Neural-network predictions for possibly hypothetical materials (not calculations)

When Ba3MnUS6 in R-3c is calculated with ML-r2SCAN+rVV10 and PBEsol+U, the static dielectric constant is 15.9.
When Rb6MgCl8 in Fm-3m is calculated with ML-HSE06 hybrid DFT, the predicted band gap is 5.96 eV.